Estimates, from a fitted model

For each compound: ML-estimated T_m [K]; ML-estimated thermal conductivity κ [W/(m K)]; ML-estimated hardness [GPa]; ML-estimated highest optical phonon frequency [cm⁻¹]; ML-estimated volume per atom [Å³]
BrCl: 219, 1.24, 0.459, 414, 30.6
AgTmS2: 1477, 1.12, 1.66, 290, 21.9
LuCdPr: 1223, 10.3, 1.57, 132, 28.3
Hg5Cs2Cl12: 578, 0.363, 0.403, 362, 29.8
CF3: 165, 2.67, 1.20, 1446, 13.19
Gd4O9Sr3: 2395, 1.75, 6.2, 633, 15.96
Rh2Mo: 2057, 36.6, 5.5, 241, 14.11
ZrBr4: 593, 0.93, 0.73, 287, 33.3
BS5SmTi: 1332, 1.18, 3.58, 764, 18.97
Ru8In9Ta26: 2037, 11.6, 5.9, 255, 17.58
Ir2Eu: 2123, 11.0, 3.71, 183, 18.29
Al9Fe8Lu26: 1260, 1.49, 5.2, 258, 22.4
Cu7Si: 1227, 81, 5.7, 302, 11.83
TaBr3: 888, 1.60, 1.67, 278, 27.0
InNaH4: 397, 2.37, 0.94, 1711, 14.56
Pt2Pd5: 1802, 64, 0.79, 222, 14.82
Im-3m CrF6: 251, 1.63, 1.36, 856, 13.67
Ta3Se8: 1435, 2.19, 2.50, 272, 22.1
Sr5SiO7: 2109, 2.03, 6.6, 741, 15.57
ZnRbI3: 652, 0.447, 0.57, 189, 40.6
Li3DyI3Br3: 821, 0.50, 0.82, 276, 30.3
Lu2Ru: 1592, 32.2, 2.74, 185, 22.4
CrInI4: 712, 0.60, 0.99, 224, 36.4
CsKF2: 1007, 1.23, 0.401, 193, 22.5